Machine-learning estimates, not calculations

surrogate HSE06 predicts that the Ge_C-Pt_C pair in diamond has a binding energy of the neutral pair of -0.22 eV.
estimated HSE06 gives the La_Zr-Cu_i pair in m-ZrO2 a binding energy at E_F = mid-gap of 0.41 eV.